# A fitted model's guesses for known or invented materials

Calculations on Cr$_2$ScRbO$_8$ (No. 164) with ML-r2SCAN meta-GGA yield a shear modulus G of 20.1 GPa.
Calculations on the (001) surface of Sr4Ca11CdO16 (I4/mmm) (from the bulk band edges) with ML-r2SCAN meta-GGA yield an ionisation energy of 4.00 eV.
Calculations on the (100) face of ReSc$_3$O (No. 63) with ML-r2SCAN meta-GGA yield a WF of 2.91 eV.
With ML-r2SCAN on a learned potential's paths, we obtain for migration of the Li interstitial in NbLi$_3$O$_4$ (No. 15) (ion charge: 1, path: the easiest) a migration barrier E$_m$ of 0.37 eV.
With ML-r2SCAN meta-GGA, we obtain for ScSbO4 (I-4m2) a hole effective mass m$_p$* of 3.21 m0.
With ML-r2SCAN meta-GGA, we obtain for a dilute Ba solute in Ag (No. 194) an impurity solution energy relative to its pure element of 0.87 eV.
With ML-r2SCAN meta-GGA, we obtain for Zr$_4$Gd$_2$O$_{11}$ (No. 38) a heat of formation of -3.73 eV atom⁻¹.
Calculations on the Sc$_3$RuC$_4$/InGaAs$_2$(110) interface with ML-r2SCAN meta-GGA yield an interfacial energy per unit area (γ$_{int}$) of -0.14 J/m².
With ML-r2SCAN+rVV10, we obtain for amorphous As31Ge11Se48S10 (remark: a learned potential made the glass) a density of 4.13 g cm⁻³.
Calculations on the ZrNi$_2$Si$_2$/InP(001) interface with ML-r2SCAN with HSE06 band edges (remark: this method failed a lab check) yield a Schottky barrier Φ$_n$ of 0.40 eV.
Calculations on RhRaF$_6$ (No. 166) with ML-r2SCAN meta-GGA yield an effective mass of electrons of 20.0 m0.
Calculations on ZrS$_2$ monolayer on a Sn(101) electrode with ML-r2SCAN+rVV10 yield an unrelaxed W$_{sep}$ of 0.47 J/m².